Machine-learning estimates for real and hypothetical materials (not calculations):

ML-r²SCAN+U run on CuCdMn₂O₆ [Pmc2₁, orthorhombic] finished: single-crystal elastic constant C33 = 295 GPa
ML-r²SCAN + SOC run on La₂Si₄CN₆ [P2₁/c, monoclinic] finished: conduction-band spin-splitting coefficient α = 0.0000 eV Å